Q: What does ML-DFT (r2SCAN) give for Tc₅Pt₃ (R3̄m)?
A: The elastic constant (C44) is 122 GPa.

Q: What does ML-DFT (r2SCAN) give for Y₄ZrZn₃ (Pmmm)?
A: The elastic constant (C44) is 44 GPa.

Q: What does ML-DFT (r2SCAN) give for Y₆InSi₂Te₁₄Au (P6₃)?
A: The elastic constant (C44) is 20 GPa.

Task: estimate the ML-DFT (r2SCAN) result for Ca2Ge6O11N2 (C2/m).
Answer: elastic constant (C44) 41 GPa

Q: What does ML-DFT (r2SCAN) give for Y₂Pd₄Pt₂B (P4/mmm)?
A: The elastic constant (C44) is 33 GPa.

Q: What does ML-DFT (r2SCAN) give for SiPdV₆ (P4/mmm)?
A: The elastic constant (C44) is 85 GPa.

Q: What does ML-DFT (r2SCAN) give for Zr₈NiCu₃ (P4/mmm)?
A: The elastic constant (C44) is 60 GPa.

Q: What does ML-DFT (r2SCAN) give for Ti4Ni5Zn (P4/mmm)?
A: The elastic constant (C44) is 65 GPa.

Task: estimate the ML-DFT (r2SCAN) result for Mg₈GeIn₂ (Immm).
Answer: elastic constant (C44) 21 GPa

Task: estimate the ML-DFT (r2SCAN) result for MgRhCuZn (Pmmm).
Answer: elastic constant (C44) 90 GPa

Task: estimate the ML-r2SCAN+rVV10 result for Ti4Al3 (I-43d).
Answer: elastic constant (C44) 76 GPa

Task: estimate the ML-DFT (r2SCAN) result for Sr5Sc4Zr4 (C2/m).
Answer: elastic constant (C44) 18 GPa

Q: What does ML-DFT (r2SCAN) give for TaNb5HgBi (Cmcm)?
A: The elastic constant (C44) is 24 GPa.

Task: estimate the ML-r2SCAN+rVV10 result for CaSn(Br2PO2)6 (R-3).
Answer: elastic constant (C44) 9 GPa

Task: estimate the ML-DFT (r2SCAN) result for Zr2IrCa8 (P4/mmm).
Answer: elastic constant (C44) 21 GPa

Q: What does ML-DFT (r2SCAN) give for YAlZrRh2 (I-4m2)?
A: The elastic constant (C44) is 10 GPa.

Task: estimate the ML-DFT (r2SCAN) result for YCo₂Al₂B (P4/mmm).
Answer: elastic constant (C44) 88 GPa

Task: estimate the ML-r2SCAN+U result for Ba₅Mn₃O₁₂F (P6₃/m).
Answer: elastic constant (C44) 28 GPa

Q: What does ML-DFT (r2SCAN) give for Gd₂BeSiO₆ (R3̄)?
A: The elastic constant (C44) is 104 GPa.

Task: estimate the ML-DFT (r2SCAN) result for layered perovskite Nd₂Ti₂O₇.
Answer: elastic constant (C44) 77 GPa

Task: estimate the ML-r2SCAN+rVV10 result for SrC (C2/m).
Answer: elastic constant (C44) 8 GPa

Task: estimate the ML-r2SCAN+rVV10 result for ordered Sr₀.₇₅Ca₀.₂₅S (P4/mmm).
Answer: elastic constant (C44) 26 GPa

Q: What does ML-r2SCAN+rVV10 give for Tl₅Te₂I (I4/mcm)?
A: The elastic constant (C44) is 14 GPa.

Q: What does ML-DFT (r2SCAN) give for Au₃GeAl₂ (P4/mmm)?
A: The elastic constant (C44) is 30 GPa.

Q: What does ML-DFT (r2SCAN) give for Y₂Pd₂In (P4/mbm)?
A: The elastic constant (C44) is 43 GPa.

Q: What does ML-DFT (r2SCAN) give for MgIrAu4 (F-43m)?
A: The elastic constant (C44) is 46 GPa.

Q: What does ML-DFT (r2SCAN) give for Cu₅Ni₄Ge (P4/m)?
A: The elastic constant (C44) is 102 GPa.

Q: What does ML-DFT (r2SCAN) give for Au₃In₄ (C2/m)?
A: The elastic constant (C44) is 25 GPa.

Q: What does ML-DFT (r2SCAN) give for AgSr₄Si₄N₈F (P4nc)?
A: The elastic constant (C44) is 74 GPa.

Q: What does ML-r2SCAN+rVV10 and r2SCAN give for Bi4Te5Se (Cm)?
A: The elastic constant (C44) is 20 GPa.

Q: What does ML-DFT (r2SCAN) give for Ho₃RuC₄ (P1̄)?
A: The elastic constant (C44) is 78 GPa.

Q: What does ML-DFT (r2SCAN) give for Sr₁₄Cu₈Pt₇Au₄ (C2/m)?
A: The elastic constant (C44) is 25 GPa.